Properties predicted by machine learning for real and hypothetical materials (not first-principles results):

Q: What does ML-r²SCAN give for Nb3CrCu6Si3As4 [P4/mmm]?
A: The C12 is 92 GPa.

Task: estimate the ML-r²SCAN+U shifted to the HSE06 gap result for FeMnV₂O₇ [C2, no. 5].
Answer: photovoltaic efficiency limit of a 0.5 μm film from direct optical transitions 21.4 %

Q: What does ML-r²SCAN+rVV10 give for K14H28Co3N6O20P4 [P-1]?
A: The atomic volume is 11.7 Å³ per atom.

Q: What does ML-r²SCAN give for Y₃Ni₄Sc₄ [I4̄3m, no. 217]?
A: The reflectivity at 450 nm is 50.6 %.

Task: estimate the ML-r²SCAN shifted to the HSE06 gap result for CsSc₂TaO₆ [C2/m, no. 12].
Answer: photovoltaic efficiency limit of a 0.5 μm film from direct optical transitions 0.0 %

Task: estimate the ML-r²SCAN result for Mn₂Pd₈Au [Pmm2, no. 25].
Answer: ħω_p (max) 3.92 eV

Task: estimate the ML-r²SCAN result for Nb6GaMo5 [Immm].
Answer: absorptive part of the interband relative permittivity at 5 eV 18.1

Q: What does ML-r²SCANh give for LaZr₆N₉ [R3̄, no. 148]?
A: The atomic volume is 13.9 Å³ per atom.